Estimates for ideal, clean interfaces

| crystal | functional | remark | work of interfacial separation [J/m²] |
|---|---|---|---|
| hexagonal ZnO(0001)A grown on rhombohedral YOF(011̄2) | estimated r2SCAN+rVV10 | - | 1.24 |
| Fm-3m Li3Sb(100) on Fm-3m BaSe(100) | estimated r2SCAN+rVV10 | - | 0.83 |
| tetragonal MoO₂(101) grown on orthorhombic PtF₄(100) | estimated r2SCAN+rVV10 | this method failed a lab check: work of separation | 2.88 |
| hexagonal Tb(0001) grown on cubic YH₂(110) | estimated r2SCAN+rVV10 | - | 2.08 |
| γ′-Cu₃Al(100) grown on B2 ErMg(111) | estimated r2SCAN+rVV10 | - | 2.72 |
| rhombohedral Bi₄Se₃(0001) grown on zinc-blende ZnTe(111)B | estimated r2SCAN+rVV10 | this method failed a lab check: work of separation | 0.4 |
| α-Pt₂Si(101) grown on hexagonal Mg(0001) | estimated r2SCAN+rVV10 | - | 2.52 |
| cubic YSb(100) grown on rhombohedral KPrS₂(101̄4) | estimated r2SCAN+rVV10 | this method failed a lab check: work of separation | 0.93 |
| cubic Li₂S(111) grown on hexagonal CdS(101̄0) | estimated r2SCAN+rVV10 | - | 0.67 |
| cubic CuCl(110) grown on tetragonal RbN₃(101) | estimated r2SCAN+rVV10 | - | 0.42 |
| Pm-3m ErMg(100) on Im-3m Nb(110) | estimated r2SCAN+rVV10 | - | 2.88 |
| α2-Ti₃Al(202̄1) grown on monoclinic NbAs₂(101̄) | estimated r2SCAN+rVV10 | - | 3.49 |
| tetragonal Zr₅Te₄(110) grown on orthorhombic OsP₂(001) | estimated r2SCAN+rVV10 | this method failed a lab check: work of separation | 1.71 |
| I4/mcm Ta2Ni(110) on R-3m RbPrSe2(10-11) | estimated r2SCAN+rVV10 | this method failed a lab check: work of separation | 1.45 |
| tetragonal PdHg(101) grown on trigonal SnS₂(0001) | estimated r2SCAN+rVV10 | this method failed a lab check: work of separation | 0.74 |
| fcc Al(100) grown on cubic AcH₂(111) | estimated r2SCAN+rVV10 | - | 1.37 |
| R-3m Sb2Te3(0001) on Fm-3m SrF2(111) | estimated r2SCAN+rVV10 | - | 0.28 |
| hexagonal Pt₂Si₃(0001) grown on tetragonal TaP(103) | estimated r2SCAN+rVV10 | - | 2.29 |
| cubic Ti₂C(110) grown on fcc Pb(111) | estimated r2SCAN+rVV10 | - | 2.72 |
| α-V₂C(010) grown on hexagonal MoSe₂(0001) | estimated r2SCAN+rVV10 | this method failed a lab check: work of separation | 1.33 |
| cubic Mo₃Si(110) grown on cubic MgPd(100) | estimated r2SCAN+rVV10 | - | 3.88 |
| cubic LuS(100) grown on rhombohedral LaCuO₂(011̄2) | estimated r2SCAN+rVV10 | this method failed a lab check: work of separation | 1.29 |
| cubic Cu₃Au(110) grown on tetragonal TaMoN(001) | estimated r2SCAN+rVV10 | - | 1.93 |
| c-BN(100) grown on orthorhombic CuSbS₂(001) | estimated r2SCAN+rVV10 | - | 0.87 |